| Crystal | Symmetry | System | Method | Defect formation enthalpy ΔHf [eV] |
|---|---|---|---|---|
| Ti29TaN31 | P3m1 | neutral vacancy on the N sublattice (VN), under nitrogen-rich conditions | ML-PBEsol | 1.3 |
| AgCd2GaS4 | I-42m | neutral vacancy on the S sublattice (VS), under sulfur-rich conditions | ML-r²SCANh | 2.8 |
| RuAs3O9 | P-1 | neutral O vacancy, O-rich | ML-r2SCAN | 1.9 |
| RbBaYWO6 | P4/nmm | neutral vacancy on the Y sublattice (VY), under yttrium-rich conditions | ML-r2SCAN | 13.3 |
| K2ThU7N16 | Amm2 | neutral vacancy on the N sublattice (VN), under nitrogen-rich conditions | ML-r2SCAN | 0.6 |
| LiTiPdGa | F-43m | neutral vacancy on the Li sublattice (VLi), under lithium-rich conditions | ML-r2SCAN | 1.0 |
| Sc4CrN2 | C2/m | neutral vacancy on the N sublattice (VN), under nitrogen-rich conditions | ML-r2SCAN | 4.3 |
| FrCuGaF6 | Imma | neutral Fr vacancy, Fr-rich | ML-r2SCAN | 5.5 |
| ZnHf4As3 | P63/mmc | neutral vacancy on the As sublattice (VAs), under arsenic-rich conditions | ML-LDA | 3.9 |
| Ta2Co3Zn2 | R-3m | neutral vacancy on the Co sublattice (VCo), under cobalt-rich conditions | ML-r2SCAN | 1.4 |
| CdIn2S4 | P-42m | neutral Cd vacancy, Cd-rich | ML-r2SCAN | 4.1 |
| EuNi5In | R-3m | neutral In vacancy, In-rich | ML-r2SCAN | 2.2 |
| BaAgInTe2 | R3m | neutral Ba vacancy, Ba-rich | ML-r²SCAN+rVV10 | 4.6 |
| POAs | P21/c | neutral O vacancy, O-rich | ML-r2SCAN | 3.2 |
| S2CuB6O12 | R-3 | neutral vacancy on the O sublattice (VO), under oxygen-rich conditions | ML-r2SCAN | 4.4 |
| HgIn4Te3 | P-43m | neutral Te vacancy, Te-rich | ML-r²SCAN+rVV10 | 2.1 |
| Zr6FeP2 | P-62m | neutral Zr vacancy, Zr-rich | ML-r2SCAN | 2.7 |
| TiW2O8 | P-3m1 | neutral vacancy on the O sublattice (VO), under oxygen-rich conditions | ML-r²SCAN+rVV10 | 4.5 |
| Y3Ni6Zn5 | Immm | neutral vacancy on the Ni sublattice (VNi), under nickel-rich conditions | ML-r2SCAN | 1.0 |
| Cr4Al11 | P-1 | neutral vacancy on the Cr sublattice (VCr), under chromium-rich conditions | ML-r2SCAN | 1.3 |
| ZnCuPo2 | P3m1 | neutral vacancy on the Cu sublattice (VCu), under copper-rich conditions | ML-r²SCAN+rVV10 | 0.4 |
| Mo3Au2C | P4132 | neutral vacancy on the C sublattice (VC), under carbon-rich conditions | ML-r2SCAN | 1.3 |
| Ni3InC | Pm-3m | neutral C vacancy, C-rich | ML-r2SCAN | -0.7 |
| Ta3Al2B | P4132 | neutral Al vacancy, Al-rich | ML-r2SCAN | 2.7 |